Estimates, from a fitted model

Columns: ML-estimated energy gap [eV]; ML-estimated energy of formation [eV/atom]; ML-estimated Debye temperature [kelvins]; ML-estimated highest optical mode frequency [cm⁻¹]
BaSbO2I [I4/mmm]: 3.3, -2.05, 184, 591
SrLu0.85In0.15CuSe3: 2.0, -1.61, 222, 202
LaCu4B3O10: 2.5, -2.04, 451, 1315
LaMoN3: 1.1, -1.05, 432, 845
monoclinic Cs2SnAs2Se6 [P21/c]: 1.5, -0.65, 145, 276
NdBiSe2O: 0.73, -1.74, 198, 384
Tb2RbTe4Ag: 1.2, -1.31, 169, 155
RbCa(BiO2)3: 2.9, -1.70, 213, 651
Ir0.15Ru0.85S1.97: 1.3, -0.65, 507, 464
Sr4.6Ca0.4B3O9F: 6.0, -3.24, 403, 1338
monoclinic Cr6H8N2O9F2 [P21/c]: 2.7, -1.66, 566, 2454
TlSbP2S6: 2.3, -0.38, 189, 567
NaCdAgS2: 2.0, -0.72, 229, 302
RbNdGe0.7Si0.3S4: 3.3, -1.53, 224, 496
Ag7.2Cu0.8GeS6: 1.2, -0.21, 180, 382
La2SbAlO6: 3.4, -3.15, 386, 741
Cu2NiO3: 1.4, -0.94, 408, 571
Mo0.82W0.18S0.69Se1.31: 1.7, -0.82, 270, 439
LiCu2EuO4: 1.5, -1.87, 375, 630
MgSi6N8: 4.8, -1.27, 901, 1080
InBi0.06P0.94: 1.1, -0.32, 285, 324
KEuSiO4: 3.4, -3.13, 381, 911
HgBr0.1Cl1.9: 4.1, -0.77, 115, 328
Te0.05S0.95: 2.4, -0.01, 181, 500
Mg(AuS)2: 2.0, -0.60, 181, 365
Lu0.72Ho0.28VO4: 3.7, -3.14, 408, 906
La3ZnBS7: 2.8, -1.86, 290, 707
Tl3Bi2Br9: 2.5, -0.82, 111, 169
Eu0.75Ba0.25O: 1.3, -3.11, 321, 266
hexagonal AlN0.99W0.01 [P63mc]: 5.9, -1.63, 944, 753
NaSbSn4P6S22: 2.2, -0.42, 217, 583
EuHoTlS3: 1.8, -1.92, 216, 263